formula & symmetry & system & method & remark & result \\
\hline
MnPt(110)/In₂Si₂O₇(110) interface & - & - & ML-r2SCAN+rVV10 & this method failed a lab check & work of separation W_sep 1.68 J/m^2 \\
CaCoSnF₆ & P6/mcc, hexagonal & - & ML-r2SCAN+U & - & enthalpy of formation -2.91 eV atom⁻¹ \\
BaO & P4/nmm & Ba migration by the vacancy mechanism, charge: 2, path: the easiest & ML-HSE06 on a learned potential's paths & - & activation energy for migration 0.99 eV \\
amorphous Sn29Hf27Ga23W21 oxide & - & - & ML-r2SCAN+rVV10 & a learned potential made the glass & E_form -2.42 eV atom⁻¹ \\
non-crystalline Si–Al–Ta–O (14.5 at.% Si, 10.4 at.% Al, 8.7 at.% Ta and 66.4 at.% O) & - & - & an ML model of a learned potential & - & density 3.69 g/cm³ \\
Tl2AlF5 & Cmcm & - & ML-r2SCAN meta-GGA & without LO-TO splitting & ω_max(Γ) 628 1/cm \\
crystalline RuNbC₂/HfSiO₄, with 4.5 O/nm² at the interface & - & - & ML-r2SCAN meta-GGA & a learned potential made the glass & unrelaxed work of separation 1.59 J/m^2 \\
HoTa₁₂V₂Co₁₂Pt₂ & Cmcm, orthorhombic & - & ML-r2SCAN meta-GGA & 4f levels left out & estimated band gap 0.00 eV \\